Estimates for ideal, clean interfaces

ML-estimated r²SCAN+rVV10 run on cubic Fe4N(100)/B2 TiRe(111) finished: ideal work of separation = 5.37 J/m2